Estimates for ideal, clean interfaces

When I4/mmm MoSi2(001) on P-3m1 Sb2Te(0001) is calculated with estimated r2SCAN+rVV10, the work of separation W_sep is 0.89 J m⁻².
When Pnma TiSi(210) on Fm-3m Pd(111) is calculated with estimated r2SCAN+rVV10, the work of separation W_sep is 4.25 J m⁻².
We ran estimated r2SCAN+rVV10 on fcc Cu(111) on top of orthorhombic ScGe(001) and found that its work of separation W_sep is 2.36 J m⁻².
When the Sc(0001)/fluorite-type CoSi2(110) interface is calculated with estimated r2SCAN+rVV10 (remark: this method has passed no lab check, and failed one on pairs that react), the work of separation W_sep is 4.26 J m⁻².
When Pm-3m RbGeI3(100) on F-43m NbFeSb(100) is calculated with estimated r2SCAN+rVV10, the work of separation W_sep is 1.25 J m⁻².
When fcc Co(110) on top of tetragonal W5Si3(100) is calculated with estimated r2SCAN+rVV10, the work of separation W_sep is 3.72 J m⁻².
When orthorhombic SrBi2Ta2O9(100) on top of cubic CuCl(110) is calculated with estimated r2SCAN+rVV10, the work of separation W_sep is 0.52 J m⁻².
When A15 Cr3Si(110) on top of tetragonal Ta2Ni(211) is calculated with estimated r2SCAN+rVV10, the work of separation W_sep is 5.42 J m⁻².
When orthorhombic NiGe(101) on top of bcc K(110) is calculated with estimated r2SCAN+rVV10, the work of separation W_sep is 1.19 J m⁻².
When cubic TiN(100) on top of cubic Gd3Ga5O12(110) is calculated with estimated r2SCAN+rVV10 (remark: this method failed a lab check: work of separation), the work of separation W_sep is 1.69 J m⁻².
We ran estimated r2SCAN+rVV10 on tetragonal CuAlS2(110) on top of cubic BaF2(111) and found that its work of separation W_sep is 0.94 J m⁻².
When cubic ScPt3(110) on top of monoclinic Bi2In4S9(100) is calculated with estimated r2SCAN+rVV10 (remark: this method failed a lab check: work of separation), the work of separation W_sep is 1.44 J m⁻².
When cubic Pd3Sn(111) on top of cubic ScAl3(111) is calculated with estimated r2SCAN+rVV10, the work of separation W_sep is 3.41 J m⁻².
When cubic HfRu(111) on top of tetragonal Mo2B(001) is calculated with estimated r2SCAN+rVV10, the work of separation W_sep is 4.92 J m⁻².
When P63/mmc VP(10-10) on P63/mmc C(0001) is calculated with estimated r2SCAN+rVV10, the work of separation W_sep is 0.36 J m⁻².
We ran estimated r2SCAN+rVV10 on hexagonal SrPd5(11-21) on top of α-Ti3AlC2(0001) and found that its work of separation W_sep is 4.34 J m⁻².
We ran estimated r2SCAN+rVV10 on the W(110)/anti-CdI2-type Nb2C(01−11) interface (remark: this method has passed no lab check, and failed one on pairs that react) and found that its work of separation W_sep is 4.79 J m⁻².
When hexagonal Mg(10-11) on top of zinc-blende BeTe(110) is calculated with estimated r2SCAN+rVV10 (remark: this method failed a lab check: work of separation), the work of separation W_sep is 0.69 J m⁻².
When trigonal CaI2(0001) on top of cubic InSb(111)B is calculated with estimated r2SCAN+rVV10, the work of separation W_sep is 0.16 J m⁻².
We ran estimated r2SCAN+rVV10 on Pm-3m LiTl(100) on I41/amd Zr9S2(001) and found that its work of separation W_sep is 2.42 J m⁻².
When Fm-3m Fe3Si(110) on Fdd2 PtF4(100) is calculated with estimated r2SCAN+rVV10 (remark: this method failed a lab check: work of separation), the work of separation W_sep is 3.34 J m⁻².
We ran estimated r2SCAN+rVV10 on tetragonal InGaAs2(100) [zincblende (110)] on top of rhombohedral RbErS2(10-14) and found that its work of separation W_sep is 0.56 J m⁻².
We ran estimated r2SCAN+rVV10 on fluorite-type NiSi2(111) on top of orthorhombic Ca2SnO4(010) (remark: this method failed a lab check: work of separation) and found that its work of separation W_sep is 2.13 J m⁻².
We ran estimated r2SCAN+rVV10 on trigonal CaMg2Sb2(0001) on top of tetragonal LaCuOSe(102) and found that its work of separation W_sep is 0.86 J m⁻².
When trigonal ThCu2P2(0001) on top of rhombohedral RbDyO2(10-14) is calculated with estimated r2SCAN+rVV10, the work of separation W_sep is 0.87 J m⁻².
We ran estimated r2SCAN+rVV10 on orthorhombic SrCaSi(001) on top of hexagonal MgTe(11-20) and found that its work of separation W_sep is 0.83 J m⁻².
When P312 SrGeTeO6(0001) on I41/a BaAu2O4(110) is calculated with estimated r2SCAN+rVV10, the work of separation W_sep is 1.03 J m⁻².
We ran estimated r2SCAN+rVV10 on B2 ErMg(111) on top of rhombohedral ZnTiO3(0001) (remark: this method failed a lab check: work of separation) and found that its work of separation W_sep is 3.24 J m⁻².
When hexagonal Nb3Se4(10-10) on top of cubic Ta3Al2C(110) is calculated with estimated r2SCAN+rVV10, the work of separation W_sep is 2.36 J m⁻².
When orthorhombic PtGe2(110) on top of tetragonal Ta2Si(112) is calculated with estimated r2SCAN+rVV10, the work of separation W_sep is 3.36 J m⁻².
We ran estimated r2SCAN+rVV10 on bcc V(100) on top of cubic SiGe(110) (remark: this method failed a lab check: work of separation) and found that its work of separation W_sep is 3.76 J m⁻².
We ran estimated r2SCAN+rVV10 on cubic LaNi2(111) on top of tetragonal Sr4P2O(101) (remark: this method failed a lab check: work of separation) and found that its work of separation W_sep is 1.28 J m⁻².